ML-r2SCAN+U gives DyYGaAlO6 in P2/m a high-frequency dielectric constant ε_∞ of 4.0. ML-r2SCAN+U and HSE06 gives NiMoO3 in R3c a high-frequency dielectric constant ε_∞ of 7.6. ML-r2SCAN+U and HSE06 gives SrZnNiF6 in P-31c a high-frequency dielectric constant ε_∞ of 2.1. ML-HSE06 predicts that Fe2WO6 in Pbcn has a high-frequency dielectric constant ε_∞ of 6.0. ML-r2SCAN predicts that Cs3Sc3Te2Po4 in P-3m1 has an optical dielectric constant calculated with r2SCAN of 8. ML-r2SCANh predicts that BiFeO3 in Pcca has a high-frequency dielectric constant ε_∞ of 5.4. ML-r2SCAN predicts that BAsS4 in R3m has an optical dielectric constant calculated with r2SCAN of 5.0. ML-r2SCAN gives SrBaSi in Pnma an optical dielectric constant calculated with r2SCAN of 15. ML-r2SCANh predicts that Mg2Ti6O11N2 in Cm has a high-frequency dielectric constant ε_∞ of 5.2. ML-HSE06 gives Zn8PtTe7 in F-43m a high-frequency dielectric constant ε_∞ of 9. ML-r2SCAN predicts that LuGaO3 in P63cm has a high-frequency dielectric constant ε_∞ of 3.9. ML-HSE06 predicts that BaTm2O4 in P-6 has a high-frequency dielectric constant ε_∞ of 3.8.